Surrogate-model predictions

At the estimated DFT-r2SCAN level, interstitial hydrogen diffusion in rutile O2Sn (q=-1) shows a migration barrier of 0.67 eV. At the estimated DFT-r2SCAN level, interstitial molybdenum diffusion in 4H-CSi (q=+2) shows a migration barrier of 3.12 eV. According to ML-estimated DFT-HSE06, interstitial chlorine diffusion in hexagonal La2O3 (q=+1) has a migration barrier of 1.31 eV. According to ML-predicted DFT-r2SCAN, interstitial iodine diffusion in OZn (q=+3) has a migration barrier of 0.98 eV. At the ML-predicted DFT-r2SCAN level, interstitial chlorine diffusion in Si (q=-1) shows a migration barrier of 1.1 eV. At the surrogate DFT-r2SCAN level, W migration by the interstitial mechanism in LiTaO3 in R3c (rhombohedral, charge +2) shows a migration barrier of 2.29 eV. According to surrogate DFT-r2SCAN, interstitial arsenic diffusion in zircon-type O4SiZr (q=-1) has a migration barrier of 0.62 eV. At the ML-DFT-r2SCAN level, interstitial palladium diffusion in bixbyite O3Sc2 (q=+2) shows a migration barrier of 1.89 eV.